{"formula": "interface of GaSb₀.₃₇₅As₀.₆₂₅ with Al₀.₅Ga₀.₅As₀.₇₅Sb₀.₂₅, coherently strained to (001)-oriented GaAs", "xc": "ML-HSE06+SOC", "predicted energy gap of the second layer [eV]": 1.4}
{"formula": "In₅AgSe₄S₄", "sg": "P4̄2m", "xc": "ML-r²SCAN+rVV10", "effective electron mass in the c direction [m_0]": 0.20}
{"formula": "SnCu₄GeO₈", "sg": "Pnma", "xc": "ML-DFT-r2SCAN", "bulk modulus of elasticity [GPa]": 101}
{"formula": "W₂Rh₂Pt₂InMg", "sg": "Pmmm", "xc": "ML-DFT-r2SCAN", "⟨ε2^inter⟩ (800–2500 nm)": 38}
{"formula": "cubic LaCd(111)/wurtz-kesterite Ag₂ZnSiS₄(010) stack", "xc": "ML-r²SCAN+rVV10", "shortest interatomic distance across the interface [Å]": 2.7}
{"formula": "intermetallic Sr₆PdAu₅", "sg": "Cmmm", "xc": "ML-DFT-r2SCAN", "N(EF) with SOC [per eV per atom]": 0.7}
{"formula": "ScPt6Al", "sg": "P4/mmm", "xc": "ML-DFT-r2SCAN", "ΔEf with SOC [eV per atom]": -0.9}
{"formula": "Sc₆PN₂S₃", "sg": "C2/m", "xc": "ML-DFT-r2SCAN", "Young modulus [GPa]": 221}